None of the values below was calculated or measured; each is a machine-learned estimate of what the named method would yield. Some random noise has been added.

The entry for a defect pair in bixbyite Y2O3 with an extra Sc atom between lattice sites next to Pt on the Y sublattice (remark: all defects neutral) records the ML-predicted HSE06 defect-pair binding energy as 5.1 eV.
For a system consisting of the Sb_Sc substitutional defect in the first coordination shell of substitutional Mo on the Sc site in Sc2O3, the ML-predicted HSE06 neutral-pair binding energy is about 0.65 eV.
ML-predicted HSE06 predicts the binding energy (neutral pair relative to its separate neutral parts, positive if bound) for the nearest-neighbour pair of an interstitial Al atom and P occupying one O site in Cu2O (Pn-3m) to be about 1.8 eV.
Estimated neutral complex binding energy for interstitial S and Cu occupying one Sn site in adjacent positions in the litharge-type SnO lattice (ML-predicted HSE06): about 0.54 eV.
The ML-predicted HSE06 result for the pair binding energy (neutral charge states, negative if unbound) of one As atom in place of a host Al atom in the first coordination shell of one Sc atom in place of a host Al atom in θ-Al2O3 is about 0.6 eV.
This section concerns rhombohedral LaAlO3 containing a single Na interstitial and interstitial C as nearest neighbours (remark: all defects neutral), whose pair binding energy in ML-predicted HSE06 is about 3.1 eV.
Note on one Na atom in an interstitial position directly beside a single Ni interstitial in 4H-SiC: neutral binding energy (referenced to the two isolated neutral defects, positive if pairing is favoured) with ML-predicted HSE06 is about 1.4 eV.
For one Ru atom in an interstitial position in the first coordination shell of the In_Sn substitutional defect in SnO (P4/nmm), we find the ML-predicted HSE06 neutral complex binding energy to be about 1.4 eV.
For a vacant Zn site directly beside a single W atom replacing Zn in ZnS, the binding energy (neutral pair relative to its separate neutral parts, positive if bound) at the ML-predicted HSE06 level of theory is about 4.40 eV.
[ML-predicted HSE06] The pairwise binding energy for an extra B atom between lattice sites with Zr at a site normally held by Zn as its nearest neighbour in wurtzite ZnO (remark: all defects neutral) is 0.5 eV.
Going by ML-predicted HSE06, the pairwise binding energy for one vanadium atom in place of a host Si atom directly beside the C interstitial in α-quartz SiO2 (remark: all defects neutral) should be 4.13 eV.
As for interstitial Cl and the As vacancy in adjacent positions in the InGaAs2 lattice, the neutral complex binding energy with ML-predicted HSE06 comes out at 3.58 eV.
